R-3m Bi2Se3(0001) on P63mc CuI(0001)A | ML-r²SCAN+rVV10 with HSE06 band edges | valence band offset ΔE_v (positive if lower in CuI): -0.61 eV